{"compound": "Sr2ReCu3As4", "space_group": "P-4m2, No. 115", "method": "ML-r2SCAN meta-GGA", "R at λ = 633 nm [%]": 42.7}
{"compound": "LaPdAl", "space_group": "Pnma, No. 62", "method": "ML-r2SCAN meta-GGA", "R at λ = 633 nm [%]": 56.7}
{"compound": "Nb2Be2GePt", "space_group": "P4mm", "method": "ML-r2SCAN meta-GGA", "R at λ = 633 nm [%]": 53.5}
{"compound": "Mg3N4Ga4", "space_group": "I-43m", "method": "ML-r2SCAN meta-GGA", "R at λ = 633 nm [%]": 30.3}